Approximate values from a learned model for known or invented materials (not calculations).

| compound | symmetry | case | theory | remark | (0/-1) CTL above the VBM [eV] |
|---|---|---|---|---|---|
| triclinic Cs4 P6 Sc2 Se18 | P$\bar{1}$ | Sc monovacancy | ML-r2SCAN+rVV10 with HSE06 band edges | further charges may be stable | 0.85 |
| NiTiO3 | R3c | O vacancy | ML-r2SCAN with HSE06 band edges | further charges may be stable | 3.64 |
| hexagonal Cu1 Ge1 La3 Se7 | P6$_{3}$ | N substitutional on Se | ML-DD-RSH-CAM | further charges may be stable | 0.75 |
| Ag3Ge5As6 | I-4 | N on As's site | ML-hybrid DFT (HSE06) | further charges may be stable | 0.39 |